Estimates for ideal, clean interfaces

At the surrogate r2SCAN+rVV10 level, Pd(001) on B-ended Ta2B(001) (CuAl2 structure) (remark: this method has passed no lab check, and failed one on pairs that react) shows an interfacial work of separation of 4.6 J m⁻².
According to surrogate r2SCAN+rVV10, Pt$_2$Te$_3$(0001) on a tetragonal HfO$_2$(100) substrate (remark: this method failed a lab check: work of separation) has an interfacial work of separation of 0.6 J m⁻².
At the surrogate r2SCAN+rVV10 level, HfMo$_2$(111) on a BeSe(110) substrate (remark: this method failed a lab check: work of separation) shows an interfacial work of separation of 2 J m⁻².
According to surrogate r2SCAN+rVV10, ZrS$_2$(0001) on a HgCdTe$_2$(112) [zincblende (110)] substrate has an interfacial work of separation of 0.2 J m⁻².
According to surrogate r2SCAN+rVV10, Im-3m Mo(111) on Pnma CaTiO3(010) (remark: this method failed a lab check: work of separation) has an interfacial work of separation of 2.4 J m⁻².
At the surrogate r2SCAN+rVV10 level, ScGe(010) on a HfMo$_2$(110) substrate shows an interfacial work of separation of 3 J m⁻².
According to surrogate r2SCAN+rVV10, Pt$_2$Ge$_3$(100) on a Hf$_2$N$_2$S(0001) substrate (remark: this method failed a lab check: work of separation) has an interfacial work of separation of 1.5 J m⁻².
According to surrogate r2SCAN+rVV10, Au(111) on a SrSn(010) substrate has an interfacial work of separation of 1.6 J m⁻².
According to surrogate r2SCAN+rVV10, PdCu$_3$(110) on a SnO(001) substrate (remark: this method failed a lab check: work of separation) has an interfacial work of separation of 1.6 J m⁻².
At the surrogate r2SCAN+rVV10 level, P-1 HfZrO4(001) [baddeleyite (001)] on P4/nmm Ba2OTe(001) shows an interfacial work of separation of 0.9 J m⁻².
At the surrogate r2SCAN+rVV10 level, Ag$_3$Sn(001) on a TiS$_2$(0001) substrate (remark: this method failed a lab check: work of separation) shows an interfacial work of separation of 0.8 J m⁻².
At the surrogate r2SCAN+rVV10 level, Ce(001) deposited on Y-terminated aluminium diboride-type YB$_2$(0001) (remark: this method has passed no lab check, and failed one on pairs that react) shows an interfacial work of separation of 1.8 J m⁻².
According to surrogate r2SCAN+rVV10, Hf$_5$Ge$_3$(10-10) on a ZrGe(110) substrate has an interfacial work of separation of 3.8 J m⁻².
According to surrogate r2SCAN+rVV10, Nb$_5$Ge$_3$(110) on a TiGe$_2$(111) substrate has an interfacial work of separation of 3.5 J m⁻².
According to surrogate r2SCAN+rVV10, LaPd$_3$(110) on a TiS$_3$(001) substrate (remark: this method failed a lab check: work of separation) has an interfacial work of separation of 1.7 J m⁻².
At the surrogate r2SCAN+rVV10 level, hexagonal CdSe(10-10) on a Ba$_3$V$_2$O$_8$(01-15) substrate shows an interfacial work of separation of 0.5 J m⁻².
According to surrogate r2SCAN+rVV10, HoTl(110) on a RbSmO$_2$(0001) substrate (remark: this method failed a lab check: work of separation) has an interfacial work of separation of 0.4 J m⁻².
At the surrogate r2SCAN+rVV10 level, a film of RhSi(111) (P2_13) on K2PtCl6(111) (Fm-3m) (remark: this method failed a lab check: work of separation) shows an interfacial work of separation of 1.2 J m⁻².
At the surrogate r2SCAN+rVV10 level, Hf$_5$Te$_4$(110) on an InF$_3$(01-12) substrate (remark: this method failed a lab check: work of separation) shows an interfacial work of separation of 1.1 J m⁻².
At the surrogate r2SCAN+rVV10 level, Fd-3m ZrMo2(111) on Pnnm CrB4(001) shows an interfacial work of separation of 5.5 J m⁻².
According to surrogate r2SCAN+rVV10, Im-3m K(110) on P2/c ZnWO4(110) (remark: this method failed a lab check: work of separation) has an interfacial work of separation of 1.6 J m⁻².
According to surrogate r2SCAN+rVV10, Pm-3m NbIr3(100) on Pm-3n Mo3Ga(100) has an interfacial work of separation of 5 J m⁻².
According to surrogate r2SCAN+rVV10, ZrSi$_2$(010) on a NaCl(100) substrate (remark: this method failed a lab check: work of separation) has an interfacial work of separation of 0.6 J m⁻².
At the surrogate r2SCAN+rVV10 level, Pt$_3$Sn(111) deposited on rock salt-type BaO(110) (remark: this method failed a lab check: a work of adhesion's change between two substrates) shows an interfacial work of separation of 1.2 J m⁻².